These calculated values have been blurred a little, so none is exact

1. TaC, vacancy-assisted Pd on Ta sites (with V_Ta), rock-salt: approximate r2SCAN (remark: The lowest form has the vacancy as far from the guest as the definition allows, so they may repel, and be kept together only by the definition) activation energy for migration (in all three dimensions) 4.51 eV
2. AlAs (F-43m), Cu in interstitial configuration [+1], zinc-blende: approximate r2SCAN migration barrier (in all three dimensions) 0.2 eV
3. diamond (C), one Mg atom in place of a host C atom as a nearest neighbour of B at a site normally held by C: approximate HSE06 +1/0 charge-state transition energy above the VBM 1.5 eV
4. fluorite-type NiSi2, Zr_Ni–V_Ni complex: approximate r2SCAN (remark: In r2SCAN the search met a form with two or more host atoms on other elements' sites, 2.4 eV under the path's top; The r2SCAN search in 96 sites also met a path whose top is at only about 3.2 eV) long-range migration barrier (at least along [0 1 1]) 3.52 eV
5. wurtzite AlN, Ga_Al-O_N complex: approximate HSE06 ε(+1/-1) − E_V 4.28 eV
6. ferroelectric orthorhombic HfO2, 1NN complex of the La-on-Hf substitution with the Mg_Hf substitutional defect: approximate HSE06 (remark: the host may rearrange around La_Hf–Mg_Hf(+2); the host may rearrange around La_Hf(+2); the host may rearrange around Mg_Hf(+1)) binding energy (Fermi level at the host's own trapped hole's level) 0.72 eV
7. HfZrO4 (Pc), one Sc atom in place of a host Hf atom adjacent to C occupying one O site, an ordered alloy: approximate HSE06 binding energy (positive if they attract) (C_O(-2) + Sc_Hf(-1) → C_O–Sc_Hf(-3)) -0.63 eV
8. rutile SnO2, K interstitial carrying total charge +1: approximate HSE06 hopping barrier for long-range diffusion (along [0 0 1]) 0.02 eV
9. α-quartz SiO2, substitutional S on the O sublattice paired with a H atom at an interstitial site: approximate HSE06 depth of the +1/-1 level below the CBM 3.32 eV
10. CoSi2 (Fm-3m), interstitially diffusing He, fluorite-type: approximate r2SCAN diffusion barrier (in all three dimensions) 3.12 eV
11. LiTaO3 (R3c), migration of interstitial palladium, rhombohedral, charge +2, unpaired electrons: 2: approximate r2SCAN (remark: If the spin changes on the way, to 0 unpaired electrons, the barrier in r2SCAN could be as low as 1.75 eV; If the spin changes on the way, to 0 unpaired electrons, the barrier in HSE06 could be as low as 1.71 eV) diffusion barrier (in all three dimensions) 2.81 eV
12. CaF2 (Fm-3m), K interstitial in charge state +1, fluorite-type: approximate r2SCAN migration barrier (in all three dimensions) 2.13 eV